Estimated by a model fitted to DFT

| formula | symmetry | case | functional | remark | result |
|---|---|---|---|---|---|
| BAs | F-43m | interstitial Ru in the +4 charge state, zinc-blende | ML-HSE06 | - | diffusion barrier 2.96 eV |
| monoclinic Ga2O3 | - | Ag on Ga's site next to Sn on Ga's site | ML-HSE06 | shallow levels aren't counted | transition level above valence band (+2/+1) 0.33 eV |